Approximate values from a learned model

When amorphous 44BaO-42SiO₂-14WO₃ (mol%) is calculated with ML-r2SCAN+rVV10 (remark: a learned potential made the glass), the Young modulus is 46 GPa.